Estimated by a model fitted to DFT

We ran ML-predicted r2SCAN+rVV10 on a film of NdRhO₃(100) [Pnma] on BeSe(100) [F4̄3m] and found that its work of separation is 2 J/m².
We ran ML-predicted r2SCAN+rVV10 on Na(110) on Mo2C(111) (ζ-Fe2N structure) (remark: this method has passed no lab check, and failed one on pairs that react) and found that its work of separation is 1.4 J/m².
We ran ML-predicted r2SCAN+rVV10 on a film of CuMnAs(100) [P4/nmm] on BaPdS₂(110) [Cmcm] (remark: this method failed a lab check: work of separation) and found that its work of separation is 1.3 J/m².
When a film of Au(111) [Fm3̄m] on Zr(101̄1) [P6₃/mmc] is calculated with ML-predicted r2SCAN+rVV10, the work of separation is 3.7 J/m².
When a film of YMg(110) [Pm3̄m] on CuAl₂(101) [I4/mcm] is calculated with ML-predicted r2SCAN+rVV10, the work of separation is 2.4 J/m².
When a film of Ho(101̄0) [P6₃/mmc] on TaP(103) [I4₁md] is calculated with ML-predicted r2SCAN+rVV10, the work of separation is 3.4 J/m².
When a film of HoTe(100) [Fm3̄m] on V₃B₄(110) [Immm] is calculated with ML-predicted r2SCAN+rVV10, the work of separation is 2.1 J/m².
We ran ML-predicted r2SCAN+rVV10 on Zr(0001) bonded to Ta-ended Ta₂N(0001) (remark: this method has passed no lab check, and failed one on pairs that react) and found that its work of separation is 4.5 J/m².
When a film of Co₂Si(100) [Pnma] on SrHg(110) [Pm3̄m] is calculated with ML-predicted r2SCAN+rVV10, the work of separation is 2.5 J/m².
We ran ML-predicted r2SCAN+rVV10 on P4/mbm V3B2(100) on Fd-3m CoCr2O4(100) (remark: this method failed a lab check: work of separation) and found that its work of separation is 4.3 J/m².
When Al(001) bonded to YF₃(001) is calculated with ML-predicted r2SCAN+rVV10 (remark: this method failed a lab check: a work of adhesion's change between two substrates), the work of separation is 0.6 J/m².
We ran ML-predicted r2SCAN+rVV10 on Pm-3m YPt3(111) on P63/mmc Zr2InN(0001) and found that its work of separation is 4.3 J/m².
We ran ML-predicted r2SCAN+rVV10 on a film of YOF(0001) [R3̄m] on Cu₂CdGeS₄(010) [Pmn2₁] and found that its work of separation is 0.4 J/m².
When a film of NdCd(100) [Pm3̄m] on GaSb(100) [F4̄3m] is calculated with ML-predicted r2SCAN+rVV10 (remark: this method failed a lab check: work of separation), the work of separation is 2.6 J/m².
We ran ML-predicted r2SCAN+rVV10 on R-3c FeBO3(0001) on P-3m1 CaCd2As2(10-11) and found that its work of separation is 1.2 J/m².
We ran ML-predicted r2SCAN+rVV10 on P-6m2 ZrTe(11-20) on C2/m Sr2Ru3O10(100) and found that its work of separation is 3.7 J/m².
When a film of Co(0001) [P6₃/mmc] on CoGa₃(100) [P4₂/mnm] is calculated with ML-predicted r2SCAN+rVV10, the work of separation is 3.1 J/m².
We ran ML-predicted r2SCAN+rVV10 on a film of BeO(0001)B [P6₃mc] on MgB₉N(0001) [R3̄m] and found that its work of separation is 2 J/m².
We ran ML-predicted r2SCAN+rVV10 on a film of NiB(111) [Cmcm] on Fe(100) [Im3̄m] and found that its work of separation is 4.8 J/m².
We ran ML-predicted r2SCAN+rVV10 on a film of PrPt₂(110) [Fd3̄m] on Cu₃Au(100) [Pm3̄m] and found that its work of separation is 3.1 J/m².
We ran ML-predicted r2SCAN+rVV10 on a film of Co₂Al₉(001) [P2₁/c] on BaHCl(001) [P4/nmm] (remark: this method failed a lab check: work of separation) and found that its work of separation is 0.5 J/m².
When a film of TiNiSn(110) [F4̄3m] on PbZrO₃(100) [Pbam] is calculated with ML-predicted r2SCAN+rVV10, the work of separation is 1.3 J/m².
When a film of ZrO₂(111) [Fm3̄m] on CuGaS₂(110) [I4̄2d] is calculated with ML-predicted r2SCAN+rVV10, the work of separation is 0.9 J/m².
We ran ML-predicted r2SCAN+rVV10 on Pm-3m LuMg(100) on P63/mmc AuSn(0001) and found that its work of separation is 3.8 J/m².
We ran ML-predicted r2SCAN+rVV10 on a film of TaN(101̄0) [P6̄2m] on Pt₂B(0001) [P6₃/mmc] and found that its work of separation is 4.1 J/m².
When a film of Na(110) [Im3̄m] on Co₂B(101) [I4/mcm] is calculated with ML-predicted r2SCAN+rVV10, the work of separation is 1.6 J/m².
We ran ML-predicted r2SCAN+rVV10 on a film of Ti₂N(111) [P4₂/mnm] on Ca₃SiO(100) [Pnma] (remark: this method failed a lab check: work of separation) and found that its work of separation is 1.3 J/m².
When P63mc GaN(10-10) on R3m InSe(0001) is calculated with ML-predicted r2SCAN+rVV10, the work of separation is 0.4 J/m².
When a film of W(111) [Pm3̄n] on PtS₂(0001) [P3̄m1] is calculated with ML-predicted r2SCAN+rVV10 (remark: this method failed a lab check: work of separation), the work of separation is 2.8 J/m².
When a film of TiO₂(110) [P4₂/mnm] on Sr₄P₂O(110) [I4/mmm] is calculated with ML-predicted r2SCAN+rVV10, the work of separation is 1 J/m².
We ran ML-predicted r2SCAN+rVV10 on I4/mcm Ta2Si(101) on R3m NiS(11-20) and found that its work of separation is 3.1 J/m².
When a film of Gd₂BiO₂(101) [I4/mmm] on Sr₃SiO(100) [Pnma] is calculated with ML-predicted r2SCAN+rVV10 (remark: this method failed a lab check: work of separation), the work of separation is 1.4 J/m².